Machine-learning estimates, not calculations

Crystal	Method	Remark	Result
Au (111)/MgTiO3 (10−14)	ML-predicted r2SCAN+rVV10	this method failed a lab check: a work of adhesion's change between two substrates	ideal work of separation (W_sep) 0.7 J m⁻²
La (001)/YVO4 (110)	ML-predicted r2SCAN+rVV10	this method failed a lab check: a work of adhesion's change between two substrates	ideal work of separation (W_sep) 1.5 J m⁻²
orthorhombic CrB (021)/rhombohedral LiCoO2 (0001)	ML-predicted r2SCAN+rVV10	this method failed a lab check: work of separation	separation work 1.1 J m⁻²
fcc Rh (111)/rock-salt GdSb (100)	ML-predicted r2SCAN+rVV10	-	separation work 3.1 J m⁻²
cubic TiIr3 (111)/CsCl-type ThTe (110)	ML-predicted r2SCAN+rVV10	-	separation work 3.2 J m⁻²
Cu3Au(111) on LaAlO3(10−14) (rhombohedral perovskite structure)	ML-predicted r2SCAN+rVV10	this method failed a lab check: a work of adhesion's change between two substrates	ideal work of separation (W_sep) 1.1 J m⁻²
Al (111)/MoB2 (01−12)	ML-predicted r2SCAN+rVV10	this method has passed no lab check, and failed one on pairs that react	ideal work of separation (W_sep) 3 J m⁻²
Ti (0001)/TaB (111)	ML-predicted r2SCAN+rVV10	this method has passed no lab check, and failed one on pairs that react	ideal work of separation (W_sep) 5.2 J m⁻²